TaCrGeC (P-3m1), (10-10) surface; ML-r2SCAN; work function φ: 4.08 eV
Pm-3m PdCu3(100) on Fm-3m MgO(100); ML-r2SCAN+rVV10 (remark: this method failed a lab check); interface separation energy: 0.99 J m⁻²
Sr5Mo2P7 (P-1); ML-r2SCAN+rVV10; formation energy: -1.01 eV atom⁻¹
In0.125Al0.25Ga0.625N/ZnO heterojunction, strained to Al0.1875Ga0.8125N (10−10); ML-HSE06 + spin-orbit coupling (remark: this method failed a lab check); band offset VBM(In0.125Al0.25Ga0.625N) − VBM(ZnO): -0.13 eV
La32GeN31 (Amm2); ML-r2SCAN; shear modulus G: 53 GPa
Zn5In6Pd2W4 (I4mm); ML-r2SCAN; plasma frequency ωp: 3.57 eV
Zn (Pm-3n), S as a dilute alloying solute; ML-r2SCAN; dissolution energy from the elemental solute: 0.50 eV
BL MoNCl3; ML-r2SCAN+rVV10 (remark: this method failed a lab check); separation work: 0.161 J m⁻²
orthorhombic K2Se3 (100) grown on orthorhombic BaCeO3 (001); ML-r2SCAN+rVV10 with HSE06 band edges; band offset VBM(K2Se3) − VBM(BaCeO3): 1.32 eV
Hf2ZnAg (C2/m); ML-r2SCAN; plasma frequency ωp: 3.86 eV
Rb2NaNbSe4 (Fddd); ML-r2SCAN+rVV10; shear modulus G: 7.0 GPa
YTa4C5 (P3m1); ML-r2SCAN; electrical resistivity at 300 K: 66 μΩ·cm